an ML model of the study of a defect (r2SCAN, against HSE06's band edges) gives As_O in BaTiO3 (P4mm) (remark: further charges may be stable) a defect formation energy E_f (EF at midgap, most favorable chemical potentials) of 2.82 eV.
ML-r2SCAN gives CsRb3Tl16Au4 (Cm) a G-modulus of 7.5 GPa.
ML-HSE06 with spin–orbit coupling gives the junction between InxGa1−xAs (x = 0.125) and In0.5Al0.125Ga0.375P on a (001) InAs0.9375Sb0.0625 substrate (remark: this method failed a lab check) a conduction band discontinuity ΔEc (positive if higher in In0.5Al0.125Ga0.375P) of 0.49 eV.
ML-r2SCAN gives Cu3ZnO4 (P21/m) (at 300 K) a κL (isotopically pure) of 10.4 W m⁻¹ K⁻¹.
ML-r2SCAN with HSE06 band edges predicts that a RuO2/c-BN(001) stack (remark: this method failed a lab check) has an n-type SBH of 4.35 eV.
ML-r2SCAN gives Mg2HfTiN4 (R-3m) an estimated energy gap of 0.94 eV.
ML-r2SCAN predicts that a-SiO2/(Nb,Tl)Ox/a-HfO2 (Nb:Tl = 50:50 in the interlayer) (remark: a learned potential made the glass; this method failed a lab check; the HfO2 is largely crystalline) has a threshold-voltage change (ΔVTH) of -0.640 V.
ML-r2SCAN predicts that TmNi6Ge6 (Immm) has a B0 of 159 GPa.
ML-HSE06 with spin–orbit coupling gives the junction between InxGa1−xAs (x = 0.375) and In0.125Al0.625Ga0.25P on a (001) AlAs substrate (remark: this method failed a lab check) a conduction band discontinuity ΔEc (positive if higher in In0.125Al0.625Ga0.25P) of 0.27 eV.
ML-r2SCAN gives Ba dissolved in Ru at 600 K a free energy change per solute atom on segregation from the bulk to grain boundaries of -1.92 eV.
ML-r2SCAN+rVV10 predicts that amorphous Al0.96Zr0.04O1.52 (remark: a learned potential made the glass) has a density ρ of 3.30 g/cm3.
ML-r2SCAN with HSE06 band edges gives H_i in Sc4C3 (I-43d) (remark: further charges may be stable) a (+/0) donor level above the valence band of 0.89 eV.
ML-r2SCAN+rVV10 with HSE06 band edges gives monolayer PtS2 contacted by Pt3Sn(111) (remark: this method failed a lab check) an n-type SBH of 1.05 eV.
ML-r2SCAN+rVV10 gives ZrI2Cl (Cmcm) a formation energy of -1.43 eV atom⁻¹.
ML-r2SCAN+rVV10 predicts that AgTaF6 (I-4m2) has a formation energy of -2.96 eV atom⁻¹.
ML-r2SCAN+rVV10 predicts that CoI2 (Pbcn) has a mh* of 1.55 m_e.